ML-DD-RSH-CAM gives a lanthanum interstitial (La_i) in LaGa3O6 in Pnma, orthorhombic (remark: further charges may be stable) a trap level E_t − E_v (0/-) of 5.8 eV.
ML-r²SCAN+rVV10 with HSE06 band edges gives a substitutional zinc impurity at the indium site (ZnIn) in InAlSb2 in I-42d, tetragonal (remark: further charges may be stable) a trap level E_t − E_v (0/-) of 0.0 eV.